Please note that all values here are machine-learned estimates of the indicated method's results, not actual calculations or measurements. Some random noise has been added.

For the nearest-neighbour pair of Hf substituting for W and Ti at a site normally held by W in monolayer WSe2, estimated HSE06 gives the association energy (energy released on pairing, with all species neutral) as 1.1 eV.
We report the estimated HSE06 association energy (energy released on pairing, with all species neutral) for the 1NN complex of an interstitial Zr atom with substitutional Na on the Ga site in wurtzite GaN as 7.0 eV.
Our estimated HSE06 estimate of the defect-defect binding energy for the Cu-on-Ga substitution paired with a single N atom replacing Sb at nearest-neighbour distance in GaSb (remark: all defects neutral) is 0.2 eV.
The estimated HSE06 result for the defect-pair binding energy (all species neutral, positive for attraction) of an extra Zn atom between lattice sites with the Fe-on-Ga substitution as its nearest neighbour in GaN (P63mc) is about 2.22 eV.
Estimated HSE06 pair binding energy (neutral charge states, negative if unbound) for the nearest-neighbour configuration of Sb at a site normally held by O and the B_Zn substitutional defect in wurtzite ZnO: 1.3 eV.
Note that the estimated HSE06 pair stabilization energy (energy saved by combining two neutral defects into a neutral complex) for Bi occupying one Ce site and interstitial O on neighbouring sites in fluorite CeO2 is 1.95 eV.
The estimated HSE06 data give the defect-pair binding energy (all species neutral, positive for attraction) for Si on the In sublattice with the Na-on-In substitution as its nearest neighbour in zinc-blende InP as 1.87 eV.
Modelling the Fe_i defect next to interstitial H in GaAs with estimated HSE06, one finds that the binding energy (energy released when two neutral defects form a neutral pair) is 2.2 eV.
The estimated HSE06 prediction for the pairwise binding energy of a complex of interstitial Ti and one Cu atom in an interstitial position at nearest-neighbour separation in bixbyite In2O3 (remark: all defects neutral) is 0.18 eV.
